crystal & space group & method & Fermi-level density of states [per eV per atom] \\
\hline
Mn8Ge2Ga3N3 & P-3m1 & ML-r²SCAN & 0.41 \\
BaCu3AuTe2 & P4/nmm & ML-r²SCAN & 0.15 \\
Zr3BiO8 & P6_3mc & ML-r²SCAN & 0.09 \\
Pt2PdIrCuIn5La & Amm2 & ML-r²SCAN & 0.40 \\
Sn2PdCoSr & P2_1/m & ML-r²SCAN & 0.52 \\
Er2SiB3O & C2/m & ML-r²SCAN & 0.17 \\
Ba10Cu6Si20Ag5Pt9 & P4/nmm & ML-r²SCAN & 0.37 \\
Ca2SrSi2 & P2_1/m & ML-r²SCAN & 0.24 \\
LaRuZn5 & P4/mmm & ML-r²SCAN & 0.48 \\
Pd2Zn3 & Fdd2 & ML-r²SCAN & 0.28 \\
La3Ni8Cu & Pmc21 & ML-r²SCAN & 0.54 \\
AlMoCo2 & P4/mmm & ML-r²SCAN & 0.31 \\
Pt10Zn5Nb11Ta3 & Cmcm & ML-r²SCAN & 0.52 \\
IrCu2Mg & Pmmn & ML-r²SCAN & 0.41 \\
PuTh2K2Te6 & C2/m & ML-r2SCAN+rVV10 & 0.51 \\
AlTi6S2 & P-62m & ML-r²SCAN & 0.69 \\
Rh2IrGa4Zn8Ti3Sr6 & P-3m1 & ML-r²SCAN & 0.50 \\
Pt7Au2Sr3 & R-3m & ML-r²SCAN & 0.55 \\
MnMgSr2C2N2 & Pbca & ML-r²SCAN & 0.10 \\
Y2NiPt4Si3 & P1 & ML-r²SCAN & 0.52 \\
ordered Sr0.2Ca0.8Pt & P4/mmm & ML-r²SCAN & 0.22 \\
Ir3Rh2Y8 & C2/m & ML-r²SCAN & 0.57 \\
Pd3Ir25Mn4Mg & P312 & ML-r²SCAN & 0.9 \\
Pd2InAu & C2/m & ML-r²SCAN & 0.29 \\
Mn8AgLa7O24 & C2/m & ML-r2SCAN+U & 0.08 \\
Ce4Ge4SeS7O4 & Cmm2 & ML-r²SCAN & 0.60 \\
Y4NiGe8 & Pmm2 & ML-r²SCAN & 0.31 \\
AlMg3Y2 & Fmmm & ML-r²SCAN & 0.66 \\
LaZnGe3 & Cmmm & ML-r²SCAN & 0.30 \\
Ag2Ca3 & P-3m1 & ML-r²SCAN & 0.70 \\
Al2PtLa5 & Pbam & ML-r²SCAN & 1.0 \\
SrAgAu2Al & I-4m2 & ML-r²SCAN & 0.37 \\